# Output of a DFT surrogate for materials that may not exist (not first-principles results)

When Sn4NiLi4O12 [No. 24] is calculated with ML-HSE06 hybrid DFT, the high-frequency dielectric constant is 4.04.

When ordered Rb0.5K1.5CuAs [No. 6] is calculated with ML-r2SCANh, the high-frequency dielectric constant is 5.51.

We ran ML-r2SCAN meta-GGA on ScTm3S6 [No. 206] and found that its r2SCAN high-frequency relative permittivity is 5.74.

When ordered Ba0.75Ca0.25LiAs [No. 150] is calculated with ML-r2SCAN meta-GGA, the high-frequency dielectric constant is 7.99.

We ran ML-r2SCAN meta-GGA on TiCdGe2O7 [No. 5] and found that its high-frequency dielectric constant is 4.19.

We ran ML-r2SCAN meta-GGA on C12H11NO6 [No. 2] and found that its r2SCAN high-frequency relative permittivity is 2.98.

When AlAuLi2F6 [No. 12] is calculated with ML-HSE06 hybrid DFT, the high-frequency dielectric constant is 2.53.

When AlO2H2Br [No. 11] is calculated with ML-r2SCAN and r2SCAN+rVV10, the high-frequency dielectric constant is 2.97.

We ran ML-r2SCAN meta-GGA on CdInAlO4 [P21/c] and found that its high-frequency dielectric constant is 3.82.

When CuRbCsAs [No. 31] is calculated with ML-r2SCAN meta-GGA, the r2SCAN high-frequency relative permittivity is 6.28.

When ordered W0.25Mo0.75S2 [No. 187] is calculated with ML-r2SCAN and r2SCAN+rVV10, the high-frequency dielectric constant is 11.4.

We ran ML-r2SCAN meta-GGA on LaAs6Ru3CoSe6 [R-3] and found that its r2SCAN high-frequency relative permittivity is 20.0.

When HgNa2Cl4 [No. 227] is calculated with ML-r2SCAN meta-GGA, the r2SCAN high-frequency relative permittivity is 2.85.

When OsNd2O5 [P21/c] is calculated with ML-HSE06 hybrid DFT, the high-frequency dielectric constant is 5.18.

When Ba3CO5 [No. 140] is calculated with ML-r2SCAN0, the high-frequency dielectric constant is 3.13.

We ran ML-HSE06 hybrid DFT on CrO3 [No. 19] and found that its high-frequency dielectric constant is 3.77.

We ran ML-r2SCAN meta-GGA on ordered LiBa0.75Ca0.25TiTaO6 [No. 160] and found that its r2SCAN high-frequency relative permittivity is 5.12.

We ran ML-r2SCAN meta-GGA on Rb2O2H2SeCl4 [Cmc21] and found that its high-frequency dielectric constant is 3.03.

When Nb2BaO6 [No. 62] is calculated with ML-r2SCANh, the high-frequency dielectric constant is 4.56.

We ran ML-HSE06 hybrid DFT on BiTaP4O14 [No. 14] and found that its high-frequency dielectric constant is 3.01.

We ran ML-HSE06 hybrid DFT on AuPdO3F [No. 2] and found that its high-frequency dielectric constant is 7.24.

When BiLa3O6 [No. 73] is calculated with ML-r2SCAN meta-GGA, the r2SCAN high-frequency relative permittivity is 4.48.

We ran ML-HSE06 hybrid DFT on Sc2Zn3N4 [No. 123] and found that its high-frequency dielectric constant is 7.24.

When Gd3Y13O24 [P1] is calculated with ML-r2SCAN meta-GGA, the high-frequency dielectric constant is 3.79.